Surrogate-model predictions

With ML-r2SCAN+rVV10, we obtain for Li(110) bonded to rutile-structured GeO2(110) (remark: this method failed a lab check: a work of adhesion's change between two substrates) a W_sep of 2.36 J/m^2.

With ML-r2SCAN+rVV10, we obtain for V3B2(100) grown on Nb3Ge(111) a W_sep of 4.95 J/m^2.

With ML-r2SCAN+rVV10, we obtain for V8N(100) grown on BaNbO3(100) a W_sep of 3.26 J/m^2.

Calculations on Os(0001) on MgTiO3(10−14) (ilmenite structure) with ML-r2SCAN+rVV10 (remark: this method failed a lab check: a work of adhesion's change between two substrates) yield a W_sep of 1.39 J/m^2.

Calculations on Cmmm Ta5B6(010) on Pm-3m PrCd(110) with ML-r2SCAN+rVV10 yield a W_sep of 3.22 J/m^2.

Calculations on TiAlN2(001) [rock salt (100)] grown on Ge(100) with ML-r2SCAN+rVV10 (remark: this method failed a lab check: work of separation) yield a W_sep of 2.14 J/m^2.

Calculations on Hf2Ge(112) grown on rhombohedral InSe(0001) with ML-r2SCAN+rVV10 (remark: this method failed a lab check: work of separation) yield a W_sep of 1.66 J/m^2.

With ML-r2SCAN+rVV10, we obtain for Ti2InN(10-10) grown on BaAg2(011) a W_sep of 0.9 J/m^2.